ML-DFT (r2SCAN) predicts that the (331) surface of Nb2CN (space group Fd-3m) has a surface energy of 2.03 J/m².